Surrogate-model predictions for materials that may not exist (not simulated directly)

ErSmO₃ deposited on InGaSb₂ by ML-r2SCAN with hybrid band edges (remark: a learned potential made the glass; this method failed a lab check; 4f levels left out) -> electron barrier 2.6 eV
BaCd₂SbP in P3m1 by ML-HSE -> predicted band gap 0.7 eV
Ti₂TeGe₄ in Cmcm by ML-r²SCAN -> phonon-limited resistivity at 300 K 48 μΩ cm
BaSrPdAu in Amm2, (100) surface plane by ML-r2SCAN+rVV10 -> surface energy 0.7 J/m2
Ta4MnGaNi6 in Cmc21 by ML-r²SCAN -> bulk modulus 218 GPa
Si₂SnGe in Cmme by ML-r²SCAN -> hole mass 0.26 m_e
HgCdTe2 in P3m1, Li on Hg's site by ML-DD-RSH-CAM (remark: further charges may be stable) -> transition level above valence band (0/-1) 0.0 eV
Ac2ThSb2As in P4/mmm by ML-r2SCAN+rVV10 -> plasma frequency 3.3 eV
Tb₃Co₆Al₂ in Im-3m by ML-r²SCAN -> energy of formation -0.2 eV/atom
Ba3InSe4Br in I4/mcm, Mg on In's site by ML-r2SCAN+rVV10 with HSE06 band edges (remark: further charges may be stable) -> transition level above valence band (0/-1) 0.6 eV
Ga₀.₆Sn₀.₄O₁.₇ deposited on 4H-SiC by ML-r2SCAN with hybrid band edges (remark: a learned potential made the glass; this method failed a lab check) -> electron barrier -1.7 eV
Sr₆Sc₂BeGa₃Ni in Fmmm by ML-r²SCAN -> bulk modulus 30 GPa